The following values are all machine-learning estimates of the named functional's results, rather than calculations or measurements. Some random noise has been added.

For the Li_i defect at the silicon(110) face beneath a layer of gadolinium disilicide (remark: an idealized interface), the surrogate DFT-r2SCAN segregation energy (best interface site versus semiconductor bulk, negative values favour pile-up) is about -0.3 eV.
Applied to Ni on the Al site paired with P on the O site in alpha-aluminum(III) oxide, surrogate DFT-HSE06 gives the complex binding energy for neutral pair from neutral constituents (> 0 is attractive) as 1.91 eV.
Method: surrogate DFT-r2SCAN; property: bulk-to-interface segregation energy; structure: hafnium at an interstitial site at the interface of YGe on silicon(110) (remark: an idealized interface); value: -2.15 eV.
The surrogate DFT-HSE06 number for the binding energy of the 1NN complex of phosphorus at a site normally held by Se with silicon on the Mo sublattice in monolayer molybdenum diselenide (remark: all defects neutral) is 1.0 eV.
For reference, the surrogate r²SCAN+rVV10 relaxed work of separation (cost per unit area of detaching the film, with the impurity on the more favourable face) for a film of silver(111) on corundum-type alumina(0001) with 7.3 hydrogen atoms per square nanometre at the interface (remark: this method failed a lab check: a work of adhesion's change between two substrates) is 0.4 J/m^2.
Our surrogate DFT-HSE06 estimate of the association energy for neutral pair from neutral constituents (positive if bound) for a nearest-neighbor Znᵢ–Auᵢ pair in A-La₂O₃ is about 4.4 eV.
With surrogate DFT-HSE06, the binding energy of the complex (neutral defects, energy released on pairing) for Li_{Ga}–Cᵢ in CuAu-I ordered In₀.₅Ga₀.₅As (P4̄m2, no. 115, modeled as an ordered alloy) is 1.3 eV.
We consider the CuAu(101)/Zr-terminated zirconium diboride (0001) junction incorporating 9.0 atoms of nitrogen per square nanometre (remark: not checked against measurements), for which the surrogate DFT-r2SCAN impurity-modified work of separation is 1.4 J/m^2.
With exchange and correlation described by surrogate DFT-HSE06, the interstitial trapping energy for the complex formed when an interstitial nickel atom joins a vacancy whose nearest neighbours include two Se in diamond-cubic Ge (remark: all defects neutral) is about 2.3 eV.
The surrogate DFT-HSE06 number for the binding energy (positive if they attract) (between neutral defects) of a nearest-neighbor Ru_i–Co_W pair in 2H-WS2 (P63/mmc) is about 1.6 eV.
Question: For tantalum(110) in contact with gallium nitride (10-10) across an interface containing magnesium impurities at 3.0e14 cm⁻² (remark: not checked against measurements), what is the relaxed separation work (lower of the values for leaving the impurity on the film or on the substrate) in surrogate DFT-r2SCAN? Answer: 2.0 J/m^2.
The entry for a complex of a B interstitial and a Li interstitial in germanium (Ge) records the surrogate DFT-HSE06 complex binding energy (neutral defects, energy cost of separating the pair) as about 1.0 eV.
The surrogate r²SCAN+rVV10 number for the relaxed separation work of a layer of iridium(111) on a substrate of Pt-terminated PtCoO2(0001) with phosphorus at a coverage of 0.43 ML sandwiched between them (remark: this method has passed no lab check, and failed one on pairs that react) is about 3.37 J/m^2.
The binding energy E_b (> 0 is attractive) for neutral defects that surrogate DFT-HSE06 assigns to Na on Si's site next to interstitial Ag in diamond cubic Si (Fd-3m) is about 2.7 eV.
System: the niobium interstitial neighboring the ruthenium interstitial (Nb<sub>i</sub>–Ru<sub>i</sub>) in CdTe (cadmium telluride); functional: surrogate DFT-HSE06; binding energy (neutral pair from neutral constituents, isolated defects minus complex): 3.9 eV.
For a Zn–As defect pair (Znᵢ–As_O) in bixbyite indium oxide (Ia-3), the surrogate DFT-HSE06 binding energy (neutral defects, positive means attraction) is about 1.8 eV.
